Surrogate-model predictions

film of hexagonal Mg(0001) on monoclinic Pt3Si(10-1) by ML-r2SCAN+rVV10 => work of separation 3.03 J/m²